Surrogate-model predictions

crystal; theory; remark; result
Ti3InN(111)/cubic CdS(110) interface; estimated r2SCAN+rVV10; this method failed a lab check: work of separation; work of separation (WoS) 2.21 J/m2
CuAu(101)/TiAl-terminated antiperovskite-type Ti3AlN(111) interface; estimated r2SCAN+rVV10; this method has passed no lab check, and failed one on pairs that react; interfacial cleavage energy 3.65 J/m2
LuMg(100)/YTaO4(001) interface; estimated r2SCAN+rVV10; this method failed a lab check: work of separation; work of separation (WoS) 2.69 J/m2
hexagonal Co(10-10)/Rb2P3(111) interface; estimated r2SCAN+rVV10; this method failed a lab check: work of separation; work of separation (WoS) 1.51 J/m2
MnAs(10-10)/A15 W(100) interface; estimated r2SCAN+rVV10; -; work of separation (WoS) 3.15 J/m2
NbO(100)/LiZn(100) interface; estimated r2SCAN+rVV10; -; work of separation (WoS) 3.24 J/m2
V3Sn(110)/AlAs(110) interface; estimated r2SCAN+rVV10; this method failed a lab check: work of separation; work of separation (WoS) 3.17 J/m2
Bi(0001)/YMg(100) interface; estimated r2SCAN+rVV10; -; work of separation (WoS) 1.79 J/m2
IrO2(101)/Sc2C(0001) interface; estimated r2SCAN+rVV10; -; work of separation (WoS) 5.29 J/m2
MgAu(110)/InI(010) interface; estimated r2SCAN+rVV10; this method failed a lab check: work of separation; work of separation (WoS) 0.75 J/m2
Cu3Al(001)/Ni2In3(0001) interface; estimated r2SCAN+rVV10; -; work of separation (WoS) 2.14 J/m2
Ni3Sn4(100)/MgCN2(01-12) interface; estimated r2SCAN+rVV10; this method failed a lab check: work of separation; work of separation (WoS) 0.94 J/m2
TaTe2(20-1)/V2O5(001) interface; estimated r2SCAN+rVV10; this method failed a lab check: work of separation; work of separation (WoS) 0.37 J/m2
Zr5Ge3(10-10)/Bi2Al4O9(010) interface; estimated r2SCAN+rVV10; this method failed a lab check: work of separation; work of separation (WoS) 2.7 J/m2
LaMg2(100)/Ti2C(110) interface; estimated r2SCAN+rVV10; -; work of separation (WoS) 2.74 J/m2
Sc3InN(110)/ZnCl2(010) interface; estimated r2SCAN+rVV10; this method failed a lab check: work of separation; work of separation (WoS) 1.83 J/m2